ordered Al0.25Ga0.75As (P-43m), As monovacancy; ML-HSE06 hybrid DFT (remark: further charges may be stable); (-/0) level relative to the valence band maximum: 0.96 eV
BiCuSnO2S (P4/nmm); ML-DD-r2SCANH with spin-orbit coupling; predicted energy band gap: 1.02 eV
SrSF (Cmce), temperature: 300; ML-r2SCAN meta-GGA; isotope-pure κph at T = 300 K, averaged over directions (BTE, r2SCAN): 3.2 W/(m K)
film of a-Ho0.6Si0.4O1.7 on GaN; ML-r2SCAN with hybrid band edges (remark: a learned potential made the glass; this method failed a lab check; 4f levels left out); conduction band offset (CBO, Ho0.6Si0.4O1.7 minus GaN): 2.53 eV
CuSn(BO3)2 (P-1); ML-DD-RSH-CAM; predicted energy band gap: 5.69 eV
BiSb2S5 (C2), interstitial Cu, in the growth that favours it most; ML-r2SCAN with HSE06 band edges (remark: further charges may be stable); defect formation energy at mid-gap: 0.25 eV
Zr10Sc4H4C3N3 (R3); ML-DFT (PBEsol); E_form: -0.92 eV per atom
V2SiSe5 (P1); ML-r2SCAN+rVV10; plasma energy: 0.48 eV
crystalline Hf3AlC4 on an a-HfSiO4 substrate, with 2 interfacial O atoms per nm²; ML-r2SCAN meta-GGA (remark: a learned potential made the glass); ideal work of separation with unrelaxed surfaces: 2.59 J/m^2
LaScO3/PbSnO3 on BaHf0.25Ge0.75O3(001); an ML model of a dielectric-dependent hybrid with spin–orbit coupling (remark: this method failed a lab check); valence-band offset (LaScO3 minus PbSnO3): -0.48 eV
PbTcF6 (P-1); ML-r2SCAN meta-GGA; E_form: -2.53 eV per atom
a-Al0.51B0.36Si0.13O1.56; ML-r2SCAN with HSE06's shift (remark: a learned potential made the glass; this method failed a lab check); predicted band gap energy by the Tauc method: 6.60 eV